| Formula | Space group | Case | Theory | Remark | Result |
|---|---|---|---|---|---|
| a-La–Ta–Te–Zr–O (19.8 at.% La, 11.5 at.% Ta, 2.4 at.% Te, 1 at.% Zr and 65.3 at.% O) | - | - | ML-r2SCAN with HSE06's shift | a learned potential made the glass; this method failed a lab check | predicted E_g (Tauc) 4.72 eV |
| largely disordered Pb₃Ru–HfSiO₄ interface | - | - | ML-r2SCAN | a learned potential made the glass | rigid work of separation 0.24 J m⁻² |
| Rb₂Na₂ZnP₂ | No. 166 | - | ML-r2SCAN | - | formation energy per atom -0.49 eV atom⁻¹ |
| TiOS(1 0 3̄) | No. 11 | - | ML-r2SCAN | - | valence band maximum below the vacuum level 6.58 eV |
| KV₃O₇ | No. 59 | - | ML-r2SCAN+U and HSE06 | - | high-frequency dielectric constant 3.71 |
| La₆Mg₂₃Si | No. 225 | - | ML-r2SCAN, quasi-harmonic to first order | - | α_V/3 at room temperature (r2SCAN) 15.9 ppm/K |
| LuZrCo₄Ag₄ | No. 123 | - | ML-r2SCAN | - | shear modulus of elasticity 46.8 GPa |
| junction between β-Ga₁.₅Al₀.₅O₃ and β-Ga₀.₇₅Al₁.₂₅O₃ grown on β-Al₁.₅In₀.₅O₃(001) | - | - | an ML model of a dielectric-dependent hybrid + SOC | this method failed a lab check | conduction band step from β-Al₀.₅Ga₁.₅O₃ to β-Al₁.₂₅Ga₀.₇₅O₃ 0.72 eV |
| SiO₂/HfO₂ (amorphous, oxide dipole layer with In/Ta = 75/25) | - | - | ML-r2SCAN | a learned potential made the glass; this method failed a lab check; the HfO2 is largely crystalline | ΔVt -0.116 V |
| Ta₃B₄–InGaP₂(110) interface | - | - | ML-r2SCAN with HSE06 band edges | this method failed a lab check | n-type Schottky barrier height 0.75 eV |
| FrLiTe | No. 129 | - | ML-HSE06 | - | predicted band-gap energy 2.71 eV |
| RhTi₆S₁₂ | No. 66 | one sulfur and one rhodium atom with their lattice sites swapped, charge: 0 | ML-r2SCAN | - | energy cost of swapping two nearby atoms 3.12 eV |